| crystal | symmetry | method | result |
|---|---|---|---|
| Fe6GaSn | I41/amd | ML-DFT (r2SCAN) | cohesive energy including spin-orbit coupling 4.17 eV/atom |
| Cs8SnSb4 | Fd-3m | ML-r²SCAN+rVV10 | band-gap shift per unit pressure 69 meV/GPa |
| Na₅CuO₂Se | P4/mmm | ML-DFT (r2SCAN) | m_e* (∥ ab) 0.63 mₑ |
| C₁₃H₁₅BO₄S | P2₁ | ML-r²SCAN+rVV10 shifted to the HSE06 gap | birefringence Δn at 589 nm 0.215 |